# ML estimates (not simulated directly)

Calculations on Hg0.125Cd0.125Zn0.75O/Mg0.3125Cd0.125Zn0.5625O, strained to Mg0.3125Zn0.6875O (0001) with ML-HSE06 + SOC (remark: this method failed a lab check) yield an Ev(first layer) - Ev(second layer) of 0.36 eV. Calculations on Cd0.75Mg0.25S/In0.125Al0.125Ga0.75As, strained to InP (001) with ML-HSE06 + SOC (remark: this method failed a lab check) yield an Ev(first layer) - Ev(second layer) of -1.62 eV. Calculations on Zn0.375Cd0.625Se/In0.5Al0.5As, strained to Zn0.625Cd0.375Se (001) with ML-HSE06 + SOC (remark: this method failed a lab check) yield an Ev(first layer) - Ev(second layer) of -0.57 eV. Calculations on Sb/ZnSe0.625Te0.375, strained to GaAs (001) with ML-HSE06 + SOC (remark: this method failed a lab check) yield an Ev(first layer) - Ev(second layer) of 1.19 eV.